Neural-network predictions for real and hypothetical materials:

MgCdSn2As4 (I-4), (110) surface by ML-r²SCAN → γ_surf 0.64 J/m2
Cd₁₆PdTe₁₅ (#217) by ML-HSE06 → high-frequency dielectric constant 7.78
Fm-3m SrF2(111) on P63/mmc MnTe(0001) by ML-r2SCAN+rVV10 (remark: this method failed a lab check) → interfacial work of separation 0.19 J/m2
Pb₇Pt₃ (#229), Pt and Pb on each other's sites, charge: 0 by ML-r²SCAN → defect formation energy E_form of a closely spaced antisite pair 2.04 eV
β-Ga2O3/β-In0.5Ga1.5O3 on β-Al0.25Ga1.75O3(−201) by an ML model of a dielectric-dependent hybrid with spin–orbit coupling (remark: this method failed a lab check) → Ev(β-Ga₂O₃) - Ev(β-In₀.₅Ga₁.₅O₃) -0.34 eV
Pmmn RuB2(001) on R-3m SrCN2(01-12) by ML-r2SCAN+rVV10 with HSE06 band edges (remark: this method failed a lab check) → Schottky barrier to the conduction band 1.69 eV
amorphous Si39Ta32Co17Zr12 oxide by ML-r2SCAN+rVV10 (remark: a learned potential made the glass) → mass per unit volume 4.89 g/cc
CaCoZn (#189) by ML-r²SCAN → heat of formation 0.00 eV/atom